rhombohedral BaGeO₃ (#166), interstitial germanium by ML-r²SCAN with HSE06 band edges (remark: further charges may be stable) -> transition level above valence band (+1/0) 3.4 eV
orthorhombic MgSO₄ (#63), aluminum dopant on a magnesium site by ML-HSE06 (remark: further charges may be stable) -> transition level above valence band (+1/0) 5.3 eV
KCdCu2BTe3Se (R-3), interstitial Se by ML-HSE06 (remark: further charges may be stable) -> transition level above valence band (+1/0) 0.0 eV
orthorhombic ordered Cd₀.₅Zn₀.₅S (#33), sulfur-on-cadmium antisite defect by ML-r²SCAN with HSE06 band edges (remark: further charges may be stable) -> transition level above valence band (+1/0) 0.7 eV
monoclinic ordered Sc₀.₁₂₅Al₀.₈₇₅N (#8), chromium dopant on a scandium site by ML-HSE06 (remark: further charges may be stable) -> transition level above valence band (+1/0) 2.8 eV
garnet-type In₂Ca₃Si₃O₁₂, aluminum dopant on a silicon site by ML-HSE06 (remark: further charges may be stable) -> transition level above valence band (+1/0) 0.5 eV
monoclinic GeSi₂As₃ (#12), selenium dopant on an arsenic site by ML-DD-RSH-CAM (remark: further charges may be stable) -> transition level above valence band (+1/0) 1.2 eV
monoclinic ordered Cd₀.₅Zn₀.₅Se (#8), indium dopant on a cadmium site by ML-HSE06 (remark: further charges may be stable) -> transition level above valence band (+1/0) 1.8 eV
monoclinic Pt₃CuNa₄O₈ (#12), iridium dopant on a platinum site by ML-HSE06 (remark: further charges may be stable) -> transition level above valence band (+1/0) 0.6 eV
orthorhombic PtF₄ (#43), oxygen dopant on a fluorine site by ML-r²SCAN with HSE06 band edges (remark: further charges may be stable) -> transition level above valence band (+1/0) 0.3 eV
cubic ordered Mg₀.₂₅Hg₀.₇₅S (#215), hydrogen in an interstitial position by ML-r²SCAN+rVV10 with HSE06 band edges (remark: further charges may be stable) -> transition level above valence band (+1/0) 1.4 eV
orthorhombic SnAl₄O₇ (#31), hafnium dopant on a tin site by ML-r²SCAN with HSE06 band edges (remark: further charges may be stable) -> transition level above valence band (+1/0) 3.3 eV
AgGaS2 (Pna21), Ga on S's site by ML-HSE06 (remark: further charges may be stable) -> transition level above valence band (+1/0) 1.4 eV
orthorhombic MgLaAsO (#23), lanthanum-on-magnesium antisite defect by ML-r²SCAN with HSE06 band edges (remark: further charges may be stable) -> transition level above valence band (+1/0) 1.7 eV
monoclinic Be₂Ge₂AsP₃ (#5), aluminum dopant on a germanium site by ML-r²SCAN with HSE06 band edges (remark: further charges may be stable) -> transition level above valence band (+1/0) 0.0 eV
orthorhombic VCa₅N₅ (#57), interstitial calcium by ML-HSE06 (remark: further charges may be stable) -> transition level above valence band (+1/0) 2.4 eV